Rough figures, taken from calculations and perturbed at random

formula; symmetry; case; method; remark; result
monoclinic HfO2; -; nearest-neighbor pair of a vacant hafnium site and fluorine on the oxygen site; approximate HSE06; the host may rearrange around F_O–v_Hf(-1); (-1/-3) level measured from the valence band maximum 1.33 eV
4H-SiC; -; V_Si defect with substitutional Ge on the Si site as its nearest neighbour; approximate HSE06; "Ge_Si–v_Si(-4) may not be converged; Ge_Si–v_Si can rearrange into a lower defect; at or just beyond a band edge in HSE06"; ε(-3/-4) referenced to the valence band edge 3.31 eV
HfZrO4; Pc; La_Hf-Mg_Hf pair, an ordered alloy; approximate HSE06; -; position of the -1/-3 level above the VBM 1.53 eV
monoclinic ZrO2; -; 1NN complex of one Cl atom in place of a host O atom with H at an interstitial site; approximate HSE06; -; transition level for +2/0 relative to the VBM 4.15 eV
alpha-quartz SiO2; P3221; nearest-neighbor pair of an O interstitial and a H_i interstitial; approximate HSE06; -; transition level above valence band (+1/0) 1.55 eV
diamond cubic Si; -; Zn atom occupying a Si site beside Zn on the Si site; approximate HSE06; -; transition level above valence band (-1/-2) 0.52 eV